Machine-learning estimates, not calculations

ML-r2SCAN+rVV10 gives Cu₂GeTe₃ (010)/YB₂ (101̄0) a work of separation of 2.04 J/m².

ML-r2SCAN+rVV10 predicts that I4/mcm Mo5Si3(101) on Pm-3m HoMg(110) has a work of separation of 3.03 J/m².

ML-r2SCAN+rVV10 predicts that P63/mmc Lu(10-11) on Fm-3m PbSe(110) (remark: this method failed a lab check: work of separation) has a work of separation of 2.15 J/m².

ML-r2SCAN+rVV10 gives the Pt₃Sn (111)–MgWO₄ (010) interface (remark: this method failed a lab check: a work of adhesion's change between two substrates) a work of separation of 0.66 J/m².

ML-r2SCAN+rVV10 gives CaGeN₂ (101)/Hf₂N₂S (0001) a work of separation of 1.49 J/m².

ML-r2SCAN+rVV10 predicts that Re (0001)/CdAs₂ (110) (remark: this method failed a lab check: work of separation) has a work of separation of 2.51 J/m².

ML-r2SCAN+rVV10 predicts that Pm-3m BaMoO3(100) on Fm-3m Fe3Si(100) has a work of separation of 4.61 J/m².

ML-r2SCAN+rVV10 predicts that YGa₂ (0001)/cubic GeTe (111) (remark: this method failed a lab check: work of separation) has a work of separation of 2.01 J/m².

ML-r2SCAN+rVV10 predicts that the Ca (111)–YSi (111) interface (remark: this method has passed no lab check, and failed one on pairs that react) has a work of separation of 1.44 J/m².

ML-r2SCAN+rVV10 predicts that KO (010)/Ga₂AsP (100) [zincblende (110)] has a work of separation of 0.47 J/m².

ML-r2SCAN+rVV10 predicts that BaO₂ (001)/Cu₂ZnGeTe₄ (001) has a work of separation of 0.67 J/m².

ML-r2SCAN+rVV10 gives Fddd TiGe2(001) on Im-3m K(111) a work of separation of 0.94 J/m².

ML-r2SCAN+rVV10 predicts that Fm-3m Al(110) on Cmcm Ta3N5(001) (remark: this method failed a lab check: work of separation) has a work of separation of 1.8 J/m².

ML-r2SCAN+rVV10 gives Bi(0001) on GeO2(101) (rutile structure) (remark: this method failed a lab check: a work of adhesion's change between two substrates) a work of separation of 0.48 J/m².

ML-r2SCAN+rVV10 gives AlSb (110)/PdSe₂ (001) a work of separation of 0.26 J/m².

ML-r2SCAN+rVV10 predicts that BaMoO₃ (110)/MgAu (110) has a work of separation of 1.48 J/m².

ML-r2SCAN+rVV10 gives Sr₂GeSe₄ (010)/TiO₂ (101) (I4₁/amd) a work of separation of 0.65 J/m².

ML-r2SCAN+rVV10 predicts that TiH₂ (101)/LaRh₂ (100) has a work of separation of 2.76 J/m².

ML-r2SCAN+rVV10 predicts that FeNi (001)/YP (100) has a work of separation of 2.3 J/m².

ML-r2SCAN+rVV10 predicts that BaNb₇O₉ (001)/HfTe₃ (001) has a work of separation of 1.02 J/m².

ML-r2SCAN+rVV10 predicts that LuMg (110)/MgNb₂O₆ (100) (remark: this method failed a lab check: work of separation) has a work of separation of 2.43 J/m².

ML-r2SCAN+rVV10 gives PrH₂ (111)/Ti₅Se₄ (100) a work of separation of 0.86 J/m².

ML-r2SCAN+rVV10 predicts that SrAg₅ (101̄0)/ScAl₃ (100) has a work of separation of 2.02 J/m².

ML-r2SCAN+rVV10 predicts that Bi(0001) on MoC(10−10) (tungsten carbide structure) (remark: this method has passed no lab check, and failed one on pairs that react) has a work of separation of 0.89 J/m².

ML-r2SCAN+rVV10 gives the Bi (0001)–CeO₂ (110) interface (remark: this method failed a lab check: a work of adhesion's change between two substrates) a work of separation of 0.47 J/m².

ML-r2SCAN+rVV10 predicts that RuAl (110)/CsF (100) (remark: this method failed a lab check: work of separation) has a work of separation of 0.48 J/m².

ML-r2SCAN+rVV10 gives B₆As (011̄2)/cubic ZrO₂ (111) a work of separation of 1.82 J/m².

ML-r2SCAN+rVV10 predicts that Sr₂NI (101̄4)/LuNiSb (110) has a work of separation of 0.93 J/m².

ML-r2SCAN+rVV10 predicts that ZrC (100)/CuAu₃ (110) has a work of separation of 2.47 J/m².

ML-r2SCAN+rVV10 gives tetragonal MoO₂ (100)/CaCO₃ (101̄4) (remark: this method failed a lab check: work of separation) a work of separation of 0.81 J/m².

ML-r2SCAN+rVV10 predicts that PrMg (110)/MoN (101̄0) has a work of separation of 3.04 J/m².

ML-r2SCAN+rVV10 predicts that Pd₇Se₄ (010)/NiGe (001) has a work of separation of 2.54 J/m².